# Learned estimates of DFT results for materials that may not exist (not first-principles results)

ML-r2SCAN meta-GGA gives tetragonal AlPd2Cr [P4/mmm] a bare plasma frequency ωpl of 3.63 eV.